# A fitted model's guesses for known or invented materials

[ML-HSE06 with spin-orbit coupling where it matters, averaged at 300 K, over all directions] Ca2BeTl2S8 (P-31m, no. 162), carriers: holes: average hole effective mass (HSE06) = 1.13 m_e
[ML-r²SCAN+rVV10] C26H36Br2N4O6 (P-1, no. 2): hole effective mass = 10.7 m_e